interface between Ge₀.₃Ti₀.₇O₂ and gallium nitride; ML-r2SCAN with hybrid band edges (remark: a learned potential made the glass; this method failed a lab check); electron barrier 1.05 eV
interface between Ta₀.₇Ca₀.₃O₁.₂₅N₀.₅₃ and Ge₇Sn; ML-r2SCAN with hybrid band edges (remark: a learned potential made the glass; this method failed a lab check); electron barrier 1.97 eV
amorphous Sc0.9Al0.1O1.5 on Ga2AsP; ML-r2SCAN with hybrid band edges (remark: a learned potential made the glass; this method failed a lab check); electron barrier 1.64 eV
interface between Ba₀.₇Si₀.₃O₀.₉₅N₀.₂₄ and InGaSb₂; ML-r2SCAN with hybrid band edges (remark: a learned potential made the glass; this method failed a lab check); electron barrier 2.18 eV
amorphous Sr2Ta2O7 on AlGaAs2; ML-r2SCAN with hybrid band edges (remark: a learned potential made the glass; this method failed a lab check); electron barrier 1.10 eV
interface between indium oxide and silicon; ML-r2SCAN with hybrid band edges (remark: a learned potential made the glass; this method failed a lab check); electron barrier -1.58 eV
interface between TaN₀.₄₅O₁.₈₂ and gallium nitride; ML-r2SCAN with hybrid band edges (remark: a learned potential made the glass; this method failed a lab check); electron barrier 0.81 eV
interface between Ti₀.₇Y₀.₃O₁.₈₅ and germanium; ML-r2SCAN with hybrid band edges (remark: a learned potential made the glass; this method failed a lab check); electron barrier 1.49 eV